Compound, Symmetry, Case, Functional, Direction-averaged surface stress (tensile positive) [N/m]
CaAuSb, #194, (10-11)-oriented surface, ML-r2SCAN, 0.19